NbAsTeSe glass (atomic ratio Nb:As:Te:Se = 38:14:38:10)
functional: ML-r2SCAN+rVV10
remark: a learned potential made the glass
density: 6.04 g/cm³

Nb1 O6 Sr2 Y1 [#14]
functional: ML-DFT-r2SCAN
static permittivity: 31.4